- Cd₂CuGaS₄ (space group I4̄2m): ML-r²SCAN largest longitudinal d 5 pC/N
- Ga₅O₁₄PbY₃ (space group P321): ML-r²SCAN largest longitudinal d 9 pC/N
- BGaO₄Zn (space group R3): ML-r²SCAN largest longitudinal d 2 pC/N
- MoNb₄O₁₃ (space group Pm): ML-r²SCAN largest longitudinal d 10 pC/N
- CsZr3O(PO4)(P2O7)2 (space group Cm): ML-r²SCAN largest longitudinal d 2 pC/N
- CrO₆PaZr (space group P4₂nm): ML-r2SCAN+U and HSE06 largest longitudinal d 1 pC/N
- AgGaGeO₄ (space group I4̄): ML-r²SCAN largest longitudinal d 7 pC/N
- Ga8SbP7 (space group I-4): ML-r²SCAN largest longitudinal d 2 pC/N
- Ac₃Gd₂K₆LaTe₁₂ (space group R3m): ML-r²SCAN largest longitudinal d 2 pC/N
- CuGa₇Te₁₆Zn₅ (space group I4̄): ML-r2SCAN+rVV10 and r2SCAN largest longitudinal d 1 pC/N
- CaMgN₂Zn (space group I4mm): ML-r²SCAN largest longitudinal d 4 pC/N
- LiCaCuS2 (space group P3m1): ML-r2SCAN+rVV10 and r2SCAN largest longitudinal d 9 pC/N
- K₂LiO₄P (space group Cmc2₁): ML-r²SCAN largest longitudinal d 2 pC/N
- Ca₄Sb₂Te (space group I4̄2d): ML-r2SCAN+rVV10 and r2SCAN largest longitudinal d 5 pC/N
- O₄SrZn₃ (space group Pmn2₁): ML-r²SCAN largest longitudinal d 23 pC/N
- BLa₃O₉Te (space group P6₃): ML-r²SCAN largest longitudinal d 2 pC/N
- BaGaGeH (space group P3m1): ML-r²SCAN largest longitudinal d 4 pC/N
- GeKP₅Zn₅ (space group P3m1): ML-r²SCAN largest longitudinal d 5 pC/N
- HfTe2O8 (space group P213): ML-r²SCAN largest longitudinal d 1 pC/N
- AgGaO₄Sn (space group I4̄): ML-r²SCAN largest longitudinal d 10 pC/N
- BaC₄Mg₃O₁₂ (space group R32): ML-r²SCAN largest longitudinal d 5 pC/N
- Bi₂MgNi₂Zr (space group I4̄2d): ML-r²SCAN largest longitudinal d 1 pC/N
- Ca₃Cd₂O₆Sr (space group Cm): ML-r2SCAN and HSE06 largest longitudinal d 6 pC/N
- O₆PdSrW (space group P312): ML-r2SCAN and HSE06 largest longitudinal d 3 pC/N
- Co₄Ge₃Sb₆Te₃ (space group P3): ML-r2SCAN+rVV10 and r2SCAN largest longitudinal d 2 pC/N
- CsO₁₂Sb₃Zn₄ (space group R3): ML-r²SCAN largest longitudinal d 3 pC/N
- Ce₃K₈Rb₄Se₄Te₈ (space group I4̄2m): ML-r2SCAN+rVV10 and r2SCAN largest longitudinal d 3 pC/N
- H₁₀I₂Mo₃ (space group Cmc2₁): ML-r2SCAN+rVV10 and r2SCAN largest longitudinal d 3 pC/N
- ZnIn2SeS3 (space group P1): ML-r2SCAN+rVV10 and r2SCAN largest longitudinal d 6 pC/N
- O₃SeTi (space group P1): ML-r2SCAN+U and HSE06 largest longitudinal d 25 pC/N
- CrGaInS₆Y (space group C222₁): ML-r2SCAN+rVV10 and r2SCAN largest longitudinal d 1 pC/N
- AsCu₂O₇V (space group Cm): ML-r2SCAN and HSE06 largest longitudinal d 7 pC/N